crystal & symmetry & functional & magnetization M [μB/atom] \\
\hline
AuNaS2 & I-42d, tetragonal & ML-r2SCAN & 0.000 \\
Co3FeSi3 & C2/m & ML-r2SCAN & 0.011 \\
Sn2Cu6B & Fm-3m, cubic & ML-r2SCAN & 0.000 \\
Ti6Th6Li12O11 & P21/c, monoclinic & ML-r2SCAN+D4 & 0.000 \\